## Dy2O3 [C2/m, No. 12], Br_O, in the growth that favours it most
ML-r²SCAN with HSE06 band edges results
remark: further charges may be stable
defect formation energy with EF halfway between the VBM and CBM: 0.41 eV